| compound | space group | system | functional | remark | result |
|---|---|---|---|---|---|
| Sc4Ir13Zn6 | Im-3m | - | ML-r²SCAN | - | orientation-averaged linear expansion coefficient α(300 K) 8.6 ppm/K |
| WTa gate electrode on a-Al2O3 | - | - | ML-r²SCAN | a learned potential made the glass; this method failed a lab check | Φm,eff 3.92 eV |
| Li3VO4·6H2O | R3 | v_{O}× center, O-rich | ML-r²SCAN | - | formation energy 3.70 eV |
| MgGeAsP | Cc | Ge vacancy | ML-r2SCAN with HSE06 band edges | further charges may be stable | (+1/0) donor level above the valence band 0.34 eV |
| In2IrRu | P4/mmm | - | ML-r²SCAN | - | unscreened plasma frequency 5.38 eV |
| URb5S6 | C2/m | (001) facet | ML-r2SCAN+rVV10 | - | surface energy γ 0.31 J m-2 |
| Fm-3m CrN(100) on Pn-3m Cu2O(110) | - | - | ML-r2SCAN+rVV10 with HSE06 band edges | - | ΔEv (film relative to the substrate) 0.17 eV |
| RhNaGeO4 | P4122 | - | ML-HSE | - | estimated E_gap 3.78 eV |
| HfAu2As | P-1 | - | ML-r2SCAN+rVV10 | - | formation energy per atom -0.51 eV per atom |
| Al3ZnGeAs5 | P-1 | (10-2) surface | ML-r2SCAN+rVV10 | - | IP 5.37 eV |
| amorphous FeNbB (atomic ratio Fe:Nb:B = 71:15:14) | - | - | ML-r²SCAN | a learned potential made the glass; the modulus is about 15% above a fully relaxed glass's | E-modulus 155 GPa |
| La2PtGa8 | P4/mmm | - | ML-HSE | - | estimated E_gap 0.00 eV |
| C5H6AgNO3 | P21 | - | ML-HSE | - | total (electronic + ionic) dielectric constant 4.77 |
| amorphous WNiPdP (atomic ratio W:Ni:Pd:P = 37:34:16:13) | - | - | ML-r²SCAN | a learned potential made the glass | energy of formation from the elements 0.05 eV per atom |
| Os/F-terminated diamond (110) | - | - | ML-r²SCAN | - | interfacial energy σ -1.11 J m-2 |
| ordered CsLaTe1.5S0.5 | P3m1 | - | ML-r2SCAN+rVV10 | - | mh* 0.98 m0 |